orthorhombic Au5Pd6La [#71] by ML-r2SCAN => Drude plasma energy ħΩ_p 3.94 eV
tetragonal B5W4Ir [#123] by ML-r2SCAN => Drude plasma energy ħΩ_p 6.06 eV
tetragonal V2LaLi2O6 [#123] by ML-r2SCAN => Drude plasma energy ħΩ_p 1.79 eV
trigonal Cd2Pt2ScBa [#164] by ML-r2SCAN => Drude plasma energy ħΩ_p 3.94 eV
monoclinic Ir6MoTi5 [#5] by ML-r2SCAN => Drude plasma energy ħΩ_p 3.20 eV
cubic Al16Mn7Ti6 [#225] by ML-r2SCAN => Drude plasma energy ħΩ_p 1.99 eV
cubic Ir4SrGe12 [#204] by ML-r2SCAN => Drude plasma energy ħΩ_p 3.12 eV
Hf2ZrRu [P4/mmm] by ML-r2SCAN => Drude plasma energy ħΩ_p 4.44 eV
trigonal Ti3Sb [#164] by ML-r2SCAN => Drude plasma energy ħΩ_p 2.17 eV
tetragonal AgFe2InDy2 [#140] by ML-r2SCAN => r2SCAN plasma frequency 2.39 eV
monoclinic Al2Pt8Ta [#12] by ML-r2SCAN => Drude plasma energy ħΩ_p 3.14 eV
monoclinic Ta2Zr4Ge3C3 [#15] by ML-r2SCAN => Drude plasma energy ħΩ_p 3.99 eV